Properties predicted by machine learning (not calculations).

Crystal, Theory, Remark, Young's modulus [GPa]
non-crystalline Te₄₆Sb₃₅Zn₁₅Se₄, ML-r2SCAN+rVV10, a learned potential made the glass, 24.5